Estimates, from a fitted model

Columns: ML-estimated forbidden gap [eV]; ML-estimated enthalpy of formation [eV/atom]; ML-estimated modulus of rigidity [GPa]; ML-estimated indentation hardness [GPa]
HoNi0.9016Pd0.0184Sb = 0.13 -0.98 59 5.6
KSb3S5 = 1.8 -0.53 12 0.71
LiFeSbO4 = 2.2 -1.85 58 6.5
In2Cu0.92Au0.08AgSe4 = 1.0 -0.48 17 1.75
K2NaYI6 = 3.7 -1.63 6.2 0.61
Al3P2Ag = 1.3 -0.43 37 4.07
PbTe0.98I0.02 (Fm-3m) = 0.32 -0.37 23 0.351
Sb2AgGa3Se2 = 0.69 -0.36 25 2.87